Surrogate-model predictions

compound & space group & system & functional & result \\
\hline
bixbyite In2O3 & Ia-3 & nearest-neighbour pair of the S_O substitutional defect and an interstitial O atom & ML-estimated HSE06 & binding energy in the neutral charge state 0.95 eV \\
rock-salt MgO & - & P_Mg with a neighbouring V_Mg carrying total charge +1 & estimated r2SCAN & diffusion barrier 3.15 eV \\